compound & symmetry & theory & remark & estimated bandgap [eV] \\
\hline
Al3 Cs12 Li8 N8 S4 Sc1 & Cmme & ML-HSE06 & - & 2.49 \\
strontium bismuth ytterbium oxide Sr₂BiYbO₆ & P2₁/c & ML-HSE06 & - & 3.65 \\
La16 Mo7 S48 Se1 & Cm & ML-HSE06 & - & 1.90 \\
As3 Ir1 O9 & P-1 & ML-GW (G0W0@HSE06) & - & 3.68 \\
Ag2 Si1 Te4 Zn1 & I-42m & ML-QSGW & - & 1.34 \\
intermetallic TiFe₂RuRh₄ & P4/mbm & ML-HSE06 & - & 0.00 \\
HgO & P31m & ML-HSE06 & - & 1.70 \\
K3LuSi2O7 & P63/mmc & ML-HSE06 & - & 5.23 \\
holmium gallium garnet (Ho₃Ga₅O₁₂) & - & ML-HSE06 & 4f levels left out & 5.34 \\
C₁₃H₁₅Cl₄NO₄ & P2₁ & ML-HSE06 & - & 4.89 \\
Fr2MgCdAs2 & P4/nmm & ML-HSE06 & - & 1.03 \\
Au1 Ni4 S2 Se1 Ta3 Te4 & P1 & ML-HSE06 & - & 0.15 \\
Ca2 Cr3 O15 S2 & P2₁ & ML-HSE06 & - & 2.69 \\
LaSi3O2 & P-3m1 & ML-HSE06 & - & 1.31 \\
lutetium palladium platinum oxide Lu₆Pd₂Pt₄O₂₁ & Fd-3m & ML-HSE06 & - & 2.81 \\
ZnCO₃·5H₂O & P-1 & ML-GW (G0W0@r2SCAN) & - & 8.08 \\
potassium copper chloride K₂CuCl₃ & Pnma & ML-HSE06 & - & 3.99 \\
Cl10 K4 O1 Re2 & I4/mmm & ML-HSE06 & - & 2.54 \\
Cs2AgBrF8 & Immm & ML-HSE06 & - & 3.46 \\
As3 K1 O12 Sn4 & R3c & ML-HSE06 & - & 4.45 \\
yttrium copper zinc selenide Y₂CuZnSe₅ & Cmc2₁ & ML-HSE06 & - & 0.00 \\
Al2 B1 Cu1 Sb8 Zn1 Zr3 & Pc & ML-HSE06 & - & 0.00 \\
CaCo2Mn4O12 & P1 & ML-HSE06 & - & 3.31 \\
bismuth fluoride BiF₅ & I4/m & ML-GW (G0W0@r2SCAN) & - & 5.78 \\